Task: estimate the ML-r2SCAN with HSE06 band edges result for the H interstitial (H(i)) in silver metagermanate (Ag2GeO3) [P212121] (remark: further charges may be stable).
Answer: transition level above valence band (+1/0) 1.25 eV

Task: estimate the ML model of a dielectric-dependent hybrid + spin-orbit coupling result for the interface of La0.5Y0.5Ga0.5Lu0.5O3 with Sr0.5Pb0.5Hf0.5Ti0.5O3, strained to PrScO3 (001) (remark: this method failed a lab check).
Answer: hole barrier from the first layer into the second -0.63 eV